crystal	space group	functional	E_g (r2SCAN+SOC) [eV]
orthorhombic Al3AuSb2Se2	I2_12_12_1	ML-r2SCAN with spin–orbit coupling	0.5